Surrogate-model predictions for possibly hypothetical materials (not calculations)

Formula & Space group & Functional & m_h [m₀] \\
\hline
potassium strontium calcium chloride K4Sr3Ca3Cl16 & C2/m, No. 12 & ML-r2SCAN+rVV10 & 7.5 \\
yttrium scandium carbide YSc3C3 & P2221, No. 17 & ML-r2SCAN+rVV10 & 0.56 \\
iron aluminum nitride Fe2AlN3 & P3m1, No. 156 & ML-r2SCAN+rVV10 & 1.87 \\
Be2SiS4 & Pmn21, No. 31 & ML-r2SCAN+rVV10 & 0.97 \\
sodium iodate (NaIO3) & Pna21, No. 33 & ML-r2SCAN meta-GGA & 2.59 \\
V2Se9 & C2/c & ML-r2SCAN+rVV10 & 4.6 \\
copper mercury indium sulfide CuHg2InS4 & P-1, No. 2 & ML-r2SCAN meta-GGA & 1.01 \\
strontium bismuth tin oxide SrBi2SnO6 & R3, No. 146 & ML-r2SCAN meta-GGA & 6.0 \\
Pb3Pt2SrI6Br10 & I-4m2, No. 119 & ML-r2SCAN+rVV10 & 2.03 \\
LaScNb2Se8 & P1 & ML-r2SCAN+rVV10 & 0.85 \\
gold osmium phosphide AuOsP4 & P2/m, No. 10 & ML-r2SCAN meta-GGA & 0.48 \\
LiFrBrCl & Pna21, No. 33 & ML-r2SCAN+rVV10 & 3.21 \\
radium thallium protactinium oxide Ra2TlPaO6 & C2/m, No. 12 & ML-r2SCAN meta-GGA & 1.09 \\
silver cadmium indium sulfide Ag2CdIn2S5 & I-42d, No. 122 & ML-r2SCAN meta-GGA & 0.90 \\
C4H14F5N2Sc & P1, No. 1 & ML-r2SCAN+rVV10 & 10.9 \\
Ra2OsO6H & Cm, No. 8 & ML-r2SCAN meta-GGA & 8.8 \\